Values estimated by a neural network for known or invented materials

the Co(0001)–Ta-terminated Ta2N(0001) (ε-Fe2N structure) interface was studied in ML-r2SCAN+rVV10 (remark: this method failed a lab check), where its work of separation W_sep equals 5.52 J/m^2.